Surrogate-model predictions

formula  system  theory  remark  thermodynamic +2/+1 level above the valence band [eV]
zircon (ZrSiO4)  P atom occupying a Si site next to Zn substituting for Zr  ML-HSE06  shallow levels aren't counted  0.01